Surrogate-model predictions

According to estimated r2SCAN+rVV10, antifluorite Rh2P(111)/tetragonal Ba2HfS4(001) (remark: this method failed a lab check: work of separation) has an interface separation energy of 1.09 J/m2.
At the estimated r2SCAN+rVV10 level, Zr-terminated aluminium diboride-structured ZrB2(0001) with an Al(001) overlayer (remark: this method has passed no lab check, and failed one on pairs that react) shows a work of interfacial separation per unit area of 3.94 J/m2.
According to estimated r2SCAN+rVV10, TaN(10-10) (P-62m)/orthorhombic MgSiN2(010) (remark: this method failed a lab check: work of separation) has an interface separation energy of 2.93 J/m2.
According to estimated r2SCAN+rVV10, hexagonal CaIn2P2(0001)/t-HfO2(101) has an interface separation energy of 1.14 J/m2.